However they are worded, all statements below give machine-learned estimates of the named method's results, not calculations or measurements. Some random noise has been added.

Within ML-predicted HSE06, the pair binding energy (neutral charge states, negative if unbound) for a defect pair in WS2 (P63/mmc) with the Cl_S substitutional defect next to Fe at an interstitial site comes to about 0.3 eV.
Entry for interstitial Zr adjacent to the Be_Si substitutional defect in Si2N2O: ML-predicted HSE06 pair binding energy (energy of the isolated neutral defects minus that of the neutral pair) = 6.80 eV.
If you need the binding energy (neutral pair relative to its separate neutral parts, positive if bound) for a pair of adjacent defects in zinc-blende ZnSe comprising the H_i defect and the H_Se substitutional defect, ML-predicted HSE06 gives 2.8 eV.
For the binding energy (drop in energy from two distant neutral defects to one neutral pair) of Br substituting for As directly beside substitutional Ba on the Ga site in In0.5Ga0.5As, with In and Ga in alternate (001) planes (the real alloy is mostly random), ML-predicted HSE06 yields 1.66 eV.
System: a complex of Si at a site normally held by O and the Si-on-O substitution at nearest-neighbour separation in TiO2 (I41/amd); functional: ML-predicted HSE06; pair binding energy (neutral charge states, negative if unbound): -2.7 eV.
The ML-predicted HSE06 prediction for the neutral-pair binding energy (positive when the pair is more stable than its separate neutral parts) of Mo occupying one Cu site and interstitial Pd side by side in cuprite Cu2O is 2.3 eV.
According to ML-predicted HSE06, the neutral-state binding energy for a defect pair in TiO2 (P42/mnm) with the Pd interstitial next to the O vacancy equals 1.68 eV.
As for F at an interstitial site next to Te occupying one O site in GeO2 (P3121) (remark: all defects neutral), the pair binding energy with ML-predicted HSE06 comes out at 1.2 eV.
The predicted pair binding energy (neutral charge states, negative if unbound) for one S atom in place of a host N atom and the Bi-on-N substitution side by side in GaN, using ML-predicted HSE06, is 0.4 eV.
When Li at an interstitial site in the first coordination shell of Ag on the Si sublattice in Si3N4 (P63/m) is treated with ML-predicted HSE06, the neutral-pair binding energy (positive when the pair is more stable than its separate neutral parts) is 5.06 eV.
ML-predicted HSE06 predicts the binding energy (energy released when two neutral defects form a neutral pair) for an extra Mo atom between lattice sites as a nearest neighbour of the Cr_Ga substitutional defect in zinc-blende GaSb to be 2.2 eV.
The entry for the Bi_Si substitutional defect as a nearest neighbour of As occupying one C site in SiC (P63mc) records the ML-predicted HSE06 pair dissociation energy (energy needed to split the neutral pair into isolated neutral defects) as about -0.06 eV.
For reference, the ML-predicted HSE06 pair binding energy (energy of the isolated neutral defects minus that of the neutral pair) for interstitial Co with substitutional Al on the In site as its nearest neighbour in crystalline InGaZnO4, with Ga and Zn ordered in rows is 1.06 eV.
For reference, the ML-predicted HSE06 binding energy (separated minus paired, all defects neutral) for the nearest-neighbour pair of Pt substituting for Mg and a single Na atom replacing Mg in MgO is 5.3 eV.
[ML-predicted HSE06] The binding energy (cost of moving the two defects far apart, all species neutral) for the P_O substitutional defect with the Cu-on-Ce substitution as its nearest neighbour in fluorite CeO2 is 5.0 eV.
Here the defect-pair binding energy (all species neutral, positive for attraction) for a defect pair in bixbyite Sc2O3 with the Pt interstitial next to Sn at a site normally held by Sc is given by ML-predicted HSE06 as about 0.86 eV.
